These calculated values have been blurred a little, so none is exact

Task: estimate the approximate HSE06 result for N on O's site next to interstitial H in monoclinic HfO2 (P21/c) (remark: the host may rearrange around N_O–H_i(+5); N_O–H_i(+5) may not be converged).
Answer: depth of the +5/+2 level below the CBM 4.81 eV

Q: What does approximate r2SCAN give for the -4 state of the Mg_Al-V_Al pair in Al2O3 (θ-phase)?
A: The diffusion barrier (along [0 1 0]) is 2.86 eV.

Task: estimate the approximate HSE06 result for As substituting for Si immediately neighbouring P occupying one C site in 4H-SiC (P63mc) (remark: As_Si–P_C(0) can rearrange into a lower defect).
Answer: binding energy for As_Si(+1) + P_C(+1) + 2 e⁻ → As_Si–P_C(0) 0.69 eV

Q: What does approximate HSE06 give for Ag(i), q = +1 in C (Fd-3m) (diamond-cubic)?
A: The migration barrier (in all three dimensions) is 4.2 eV.

Q: What does approximate HSE06 give for a Mg_Ga substitution beside C on the N site in hexagonal GaN?
A: The thermodynamic charge transition level (+2/-1) from the valence band is 0.2 eV.

Q: What does approximate HSE06 give for the nearest-neighbour configuration of the In_Ga substitutional defect and a single Ga vacancy in zinc-blende GaAs (F-43m) (remark: In_Ga–v_Ga can rearrange into a lower defect; v_Ga can rearrange into a lower defect)?
A: The neutral binding energy is -0.17 eV.

Q: What does approximate HSE06 give for the nearest-neighbour pair of a single Ta atom replacing Hf and a single Ga atom replacing Hf in Hf0.5Zr0.5O2 in hafnia's polar orthorhombic form, with Hf and Zr in alternate (001) planes?
A: The E(0/-1) − E_VBM is 4.67 eV.

Task: estimate the approximate HSE06 result for Ge on Si's site next to S on Si's site in silicon.
Answer: binding energy, neutral complex from neutral partners 0.15 eV

Task: estimate the approximate HSE06 result for C interstitial in charge state -2 in hexagonal La2O3.
Answer: migration enthalpy (within the (0 0 1) plane) 1.83 eV